# Predictions of a model fitted to DFT for possibly hypothetical materials (not calculations)

[ML-r²SCAN] a-AlSiON (22 at.% Al, 18.7 at.% Si, 36.7 at.% O and 22.5 at.% N) (remark: a learned potential made the glass): predicted electronic gap counting tail states = 3.37 eV
[ML-HSE06] a-SiTaON (33 at.% Si, 1.7 at.% Ta, 54.8 at.% O and 10.4 at.% N) (remark: a learned potential made the glass): predicted electronic gap counting tail states = 4.16 eV
[ML-r²SCAN] amorphous Se65Al29Y6 oxynitride with 6% N (remark: a learned potential made the glass): predicted electronic gap counting tail states = 3.11 eV
[ML-r2SCAN+D3] a-Se-Si-Te-Sb (34 at.% Si, 15 at.% Te and 9 at.% Sb, balance Se) (remark: a learned potential made the glass): predicted bandgap without tail states = 1.79 eV
[ML-HSE06] amorphous Ge55Sb18As3S24 (remark: a learned potential made the glass): predicted bandgap without tail states = 1.45 eV
[ML-HSE06] amorphous Ge57Sb14Se16Ga13 (remark: a learned potential made the glass): predicted bandgap without tail states = 1.53 eV
[ML-HSE06] amorphous silicon tantalum magnesium oxide (Ta/(Si+Ta+Mg) = 0.32, Mg/(Si+Ta+Mg) = 0.28) (remark: a learned potential made the glass): predicted electronic gap counting tail states = 5.07 eV
[ML-r2SCAN+D3] a-Te-Se-Si (36 at.% Se and 14 at.% Si, balance Te) (remark: a learned potential made the glass): predicted bandgap without tail states = 1.20 eV